Machine-learning estimates for real and hypothetical materials (not calculations).

[ML-r2SCAN+rVV10] LuPS₄ (2L) (remark: this method failed a lab check): work of separation = 0.228 J/m²